Provenance: each value below was estimated by a machine-learned model emulating the named method, and none was calculated or measured. Some random noise has been added.

Estimated r2SCAN predicts the segregation energy (best interface site versus semiconductor bulk, negative values favour pile-up) for the Co interstitial at the plane of contact between VGe2 and SiGe(001) (remark: an idealized interface) to be about -2.29 eV.
For a single O interstitial located at the Si(001)/PtGe boundary (remark: an idealized interface), the best-site segregation energy (interface minus semiconductor interior) expected from estimated r2SCAN is about -0.22 eV.
Question: For one vanadium atom in an interstitial position at the plane of contact between TaN (rock salt) and Si(111) (remark: an idealized interface), what is the segregation energy per atom (most stable interface position minus a position inside the semiconductor) in estimated r2SCAN? Answer: about -1.86 eV.
The best-site segregation energy obtained with estimated r2SCAN for Se substituting for Si at the interface that SiGe(001) forms with CoSi (remark: an idealized interface) is -2.3 eV.
The estimated r2SCAN number for the interface segregation energy of one H atom in an interstitial position placed at the VSi2-on-SiGe(001) interface (remark: an idealized interface) is about -1.8 eV.
Within the estimated r2SCAN approximation, the best-site segregation energy for the Mg-on-Ge substitution where Cr meets Ge(001) (remark: an idealized interface) takes the value about -2.08 eV.
When the Zr_i defect at the Li (bcc)/Si(001) interface (remark: an idealized interface) is treated with estimated r2SCAN, the segregation energy (dopant energy at the best interface site minus that inside the semiconductor) is -0.3 eV.
We consider the MoSi2 (MoSi2 type)/Ge(001) heterointerface hosting the N_i defect (remark: an idealized interface), for which the estimated r2SCAN bulk-to-interface segregation energy is -2.9 eV.
Estimated r2SCAN | the Hf3Si2/Si(001) interface with Au at an interstitial site (remark: an idealized interface) | interfacial segregation energy (energy at the preferred interface site, taking the semiconductor interior as zero) | -2.3 eV
The estimated r2SCAN segregation energy (minimum dopant energy over interface sites minus its energy within the semiconductor) for the Zr_i defect sitting between the Tl film and the Si(001) surface (remark: an idealized interface) is about -1.44 eV.
With estimated r2SCAN, the segregation energy (dopant energy at the best interface site minus that inside the semiconductor) for the Fe_i defect sitting between the Ir2Si film and the Si(111) surface (remark: an idealized interface) is -1.55 eV.
Density functional theory with estimated r2SCAN puts the best-site segregation energy (interface minus semiconductor interior) for an interstitial Mn atom at the interface of ErAs (rock salt) on Si(001) (remark: an idealized interface) at -1.7 eV.
With exchange and correlation described by estimated r2SCAN, the segregation energy (energy change on moving the dopant from inside the semiconductor to its most stable interface site) for Ru at an interstitial site at the interface between amorphous In0.9P0.1O1.6 and Si(001) (remark: an idealized interface; a learned potential made the glass) is about -0.08 eV.
Our estimated r2SCAN estimate of the segregation energy (energy change on moving the dopant from inside the semiconductor to its most stable interface site) for the Cr interstitial at the interface of Si(110) with an overlayer of Sb (remark: an idealized interface) is about -0.2 eV.
The predicted segregation energy (negative when the best interface site is more stable than a site inside the semiconductor) for Mg2La (relaxed from COD 2206344) on Si(111) with substitutional In at the interface (remark: an idealized interface), using estimated r2SCAN, is about -1.7 eV.
